A machine-learned model estimated all of the following values to approximate the stated functional; they are not calculations or measurements. Some random noise has been added.

The ML-predicted HSE06 pair dissociation energy (energy needed to split the neutral pair into isolated neutral defects) for Sb occupying one Ge site in the first coordination shell of Sb on the Si sublattice in SiGe (F-43m) is 0.13 eV.
Within the ML-predicted HSE06 approximation, the binding energy (drop in energy from two distant neutral defects to one neutral pair) for Ti on a host lattice site and the Au_i defect in adjacent positions in the Ge lattice takes the value 2.3 eV.
For Au at a site normally held by Si in the first coordination shell of the C_Si substitutional defect in silicon (remark: all defects neutral), the defect-pair binding energy at the ML-predicted HSE06 level of theory is 0.0 eV.
Note on a cluster of two Bi and one B substituted next to a vacancy in germanium: cluster binding energy (isolated neutral vacancy and dopants minus the neutral cluster) with ML-predicted HSE06 is 3.5 eV.
Within ML-predicted HSE06, the defect-defect binding energy for the first-neighbour pair formed by an extra Li atom between lattice sites and one Cr atom in an interstitial position in Ge (remark: all defects neutral) comes to about 0.72 eV.
We report the ML-predicted HSE06 defect-defect binding energy for a complex of Be substituting for Ge and the Ta_Ge substitutional defect at nearest-neighbour separation in SiGe, ordered as zinc blende (the real alloy is random) (remark: all defects neutral) as 1.2 eV.
What does ML-predicted HSE06 give for the binding energy (cost of moving the two defects far apart, all species neutral) of the Li_Ge substitutional defect adjacent to one Re atom in place of a host Si atom in SiGe, ordered as zinc blende (the real alloy is random)? 2.81 eV.
With the ML-predicted HSE06 functional, the interstitial binding energy (relative to the existing neutral cluster and a distant neutral interstitial, positive if bound) for an interstitial Cl atom attached to the vacancy-dopant cluster Te4V in Si (Fd-3m) works out to 0.4 eV.
Evaluating the total binding energy for a cluster of one As and one C substituted next to a vacancy in Si (remark: all defects neutral) with ML-predicted HSE06 gives 2.1 eV.
The predicted cumulative binding energy for a single Se2In2V defect in germanium (remark: all defects neutral), using ML-predicted HSE06, is 6.55 eV.
In ML-predicted HSE06, the pair binding energy (neutral charge states, negative if unbound) associated with Ti on the Ge sublattice paired with one Zn atom in place of a host Ge atom at nearest-neighbour distance in germanium is 0.6 eV.
ML-predicted HSE06 | Zn substituting for Si directly beside a single Co interstitial in SiGe | neutral complex binding energy | 1.64 eV
ML-predicted HSE06 puts the binding energy for a pair of adjacent defects in SiGe (F-43m) comprising substitutional Be on the Si site and the Sc_Si substitutional defect (remark: all defects neutral) at about 0.4 eV.
The defect-defect binding energy obtained with ML-predicted HSE06 for one vanadium atom in place of a host Si atom directly beside substitutional Ru on the Si site in Si (remark: all defects neutral) is 2.2 eV.
The ML-predicted HSE06 data give the binding energy (neutral pair relative to its separate neutral parts, positive if bound) for substitutional Re on the Si site with substitutional Cd on the Si site as its nearest neighbour in SiGe, ordered as zinc blende (the real alloy is random) as 0.74 eV.
In the ML-predicted HSE06 description of the Be2GeV cluster in silicon, the full dissociation energy (cost of separating the cluster into a vacancy and individual dopants, all neutral) is about 3.4 eV.
